Y2SrSe4 (space group Fd-3m) / ML-r²SCAN+rVV10 / estimated lowest direct bandgap including spin-orbit interaction 2.33 eV
GaH (space group P63/mmc) / ML-r2SCAN / K/μ 2.00